ML-r²SCAN+rVV10 gives Ge2MoN4 (R3m) a hole mass of 0.93 m_e.
ML-HSE06 with spin-orbit coupling where it matters, averaged at 300 K, over all directions gives Ga₂InSb₃ (Cmc2₁) a mean hole mass in HSE06 of 0.298 mₑ.